{"formula": "Si0.84375Ge0.15625/Si0.1875Ge0.8125 on Ge(001)", "xc": "ML-HSE06+SOC", "remark": "this method failed a lab check", "hole barrier from the first layer into the second [eV]": -0.32}
{"formula": "LaIn₀.₇₅Al₀.₂₅O₃/KNbO₃, coherently strained to (001)-oriented YLuO₃", "xc": "an ML model of a dielectric-dependent hybrid+SOC", "remark": "this method failed a lab check", "electron barrier from the first layer into the second [eV]": -2.47}
{"formula": "La₉Sn₃Sb₈", "sg": "P2/m", "xc": "ML-DFT-r2SCAN", "bulk modulus [GPa]": 54}
{"formula": "monolayer MoSSe (Se side down) on Al(111)", "xc": "ML-r2SCAN+rVV10", "unrelaxed work of separation [J/m²]": 0.41}
{"formula": "In0.9375Ga0.0625P/In0.4375Al0.5625As0.875Sb0.125 on InP(001)", "xc": "ML-HSE06+SOC", "remark": "this method failed a lab check", "electron barrier from the first layer into the second [eV]": 0.29}
{"formula": "Ba2Pt4AgGa3", "sg": "P-4m2", "xc": "ML-DFT-r2SCAN", "plasma frequency [eV]": 4.14}
{"formula": "Sr₃ZrSe₅", "sg": "Pnma", "case": "interchange of one Zr atom and one Se atom, charge: 0", "xc": "ML-DFT-r2SCAN", "energy to exchange two nearby atoms [eV]": 6.39}
{"formula": "Lu₂CI₂", "sg": "R-3m", "xc": "ML-HSE06+D3", "estimated band gap [eV]": 1.07}